Q: What does ML-r²SCAN give for a (20-1)-oriented InTi4N surface [C2/m]?
A: The surface energy γ is 1.77 J m-2.

Q: What does ML-r²SCAN+rVV10 give for the Pd(110)–1L WSSe (S side down) interface?
A: The unrelaxed work of adhesion is 1.51 J m-2.

Q: What does ML-r²SCAN give for amorphous Co68P18Ti14 (remark: a learned potential made the glass)?
A: The energy of formation from the elements is -0.26 eV atom⁻¹.

Q: What does ML-r²SCAN give for a (001)-oriented NpNa2KO5 surface [Immm]?
A: The VBM depth below vacuum is 4.03 eV.

Q: What does ML-r²SCAN give for SnScCa2CsF12 [Imma]?
A: The ion-clamped dielectric constant (r²SCAN) is 2.10.

Q: What does ML-r²SCAN, quasi-harmonic to first order give for La4ScTe8 [Pmmm]?
A: The average linear CTE at room temperature (r2SCAN) is 13.1 ppm/°C.

Task: estimate the ML model of a dielectric-dependent hybrid + spin-orbit coupling result for the interface of PbSn0.25Hf0.75O3 with K0.5Ag0.5Nb0.75Sb0.25O3, coherently strained to (001)-oriented PbHf0.75Sn0.25O3 (remark: this method failed a lab check).
Answer: VBO (first layer relative to the second layer) 0.51 eV

Task: estimate the ML-r²SCAN result for a-SiO2/a-HfO2 (oxide layer: 50% Ca + 50% Pr) (remark: a learned potential made the glass; this method failed a lab check; the HfO2 is largely crystalline).
Answer: ΔVT -0.777 V

Q: What does ML-HSE06 give for Ni4Th3Sb4 [P1]?
A: The electronic dielectric constant is 19.4.

Q: What does ML-r²SCAN+rVV10 give for KRb2Bi3Pd3S15 [I222]?
A: The estimated E_gap is 1.49 eV.

Q: What does ML-r²SCAN give for Si–As–Se–S glass (23 at.% Si, 27 at.% As, 39 at.% Se and 11 at.% S) (remark: a learned potential made the glass)?
A: The total dielectric constant (electronic + ionic) is 7.27.

Q: What does ML-r²SCAN give for Sc8Ga6Ag7Pt [P4/mmm]?
A: The estimated E_gap is 0.00 eV.

Task: estimate the ML-r²SCAN+rVV10 result for Bi2Cd2LiNaF12 [P312].
Answer: incompressibility 71 GPa

Q: What does ML-r²SCAN give for the (011) surface of AlAsO3 [P21/c]?
A: The VBM depth below vacuum is 6.59 eV.

Q: What does ML-r²SCAN+rVV10 give for ITO glass (Sn:In = 50:50) (remark: a learned potential made the glass)?
A: The energy of formation from the elements is -1.77 eV atom⁻¹.

Q: What does ML-HSE06 + spin-orbit coupling give for Al0.625Ga0.375As0.8125P0.1875/In0.1875Al0.3125Ga0.5P on AlAs0.6875P0.3125(001) (remark: this method failed a lab check)?
A: The VBO (first layer relative to the second layer) is 0.19 eV.

Q: What does ML-r²SCAN+rVV10 with HSE06 band edges give for hexagonal ScB2(0001) on an orthorhombic LaRhO3(001) substrate (remark: this method failed a lab check)?
A: The n-type SBH is 0.93 eV.

Task: estimate the ML-r²SCAN with HSE06's shift result for hafnium silicon tantalum niobium oxide glass (Si/(Hf+Si+Ta+Nb) = 0.19, Ta/(Hf+Si+Ta+Nb) = 0.11, Nb/(Hf+Si+Ta+Nb) = 0.1) (remark: a learned potential made the glass; this method failed a lab check).
Answer: estimated Eg (Tauc) 4.61 eV

Q: What does ML-HSE06 + spin-orbit coupling give for the interface of In0.25Al0.0625Ga0.6875Sb with In0.0625Al0.6875Ga0.25Sb, coherently strained to (001)-oriented GaAs (remark: this method failed a lab check)?
A: The VBO (first layer relative to the second layer) is 0.36 eV.

Task: estimate the ML-r²SCAN result for the (110) surface of CoNi6Cu [Fm-3m].
Answer: WF 4.52 eV

Q: What does ML-HSE06 give for Mg2Na3Rb3P4H2O16 [P21]?
A: The estimated E_gap is 6.51 eV.

Task: estimate the ML-HSE06 with spin-orbit coupling where it matters, averaged at 300 K, over all directions result for Cd4GeN4 [P-1].
Answer: ⟨mh*⟩ (HSE06) 1.11 m0

Task: estimate the ML-r²SCAN result for a (121)-oriented orthorhombic TiGd2O5 surface.
Answer: VBM depth below vacuum 6.22 eV

Q: What does ML-r²SCAN give for IrY6S5 [C2/m]?
A: The ΔEf is -2.06 eV atom⁻¹.